Task: estimate the ML-DFT-r2SCAN result for Ca0.65Zr0.19La0.09Mg0.07 metallic glass (remark: a learned potential made the glass).
Answer: density ρ 2.52 g/cc

Task: estimate the ML-r²SCAN+rVV10 result for a-Ti0.42Ba0.35Ta0.23O1.77 (remark: a learned potential made the glass).
Answer: density ρ 5.47 g/cc